This document contains no calculations or measurements, only machine-learned estimates of what each named method would give. Some random noise has been added.

Surrogate HSE06 puts the E_b (neutral defects, positive = bound) for a C–Mn defect pair (C_N–Mn_Al) in wurtzite AlN (P6_3mc, #186) at 2.5 eV.
Going by surrogate r2SCAN, the relaxed separation work for the NiAl(110)-on-fluorite-type CoSi2(111) interface carrying 5.1 atoms of hydrogen per square nanometre (remark: not checked against measurements) should be about 1.62 J/m².
Within surrogate HSE06, the E_bind (isolated defects minus complex) for neutral pair from neutral constituents for the sulfur–niobium complex (S(i)–Nb(i)) in rhombohedral LaAlO3 (#167) comes to 5.0 eV.
Going by surrogate HSE06, the E_bind for neutral defects (energy cost of separating the pair) for a pair made of sodium on a lattice site and a niobium interstitial in silicon-I should be 2.8 eV.
